These calculated values have been blurred a little, so none is exact

crystal & space group & system & functional & remark & result \\
\hline
zircon-type hafnium orthosilicate & - & vacancy–Ti defect pair (V$_{O}$–Ti$_{Hf}$) & approximate hybrid DFT (HSE06) & some electrons of Ti_Hf–v_O(-3) may be the host's own & E(2-/3-) - E$_{VBM}$ 6.69 eV \\
2H-molybdenum disulphide & P6$_3$/mmc & F–C defect pair (F$_{S}$–C$_{S}$) & approximate hybrid DFT (HSE06) & - & E(0/-) - E$_{VBM}$ 0.42 eV \\